Calculated results with some random noise added

ferroelectric orthorhombic HfO2, empty O lattice site adjacent to a single Si atom replacing Hf by approximate HSE06 -> energy lowering upon pairing, Si_Hf(-2) + v_O(-1) → Si_Hf–v_O(-3) 1.21 eV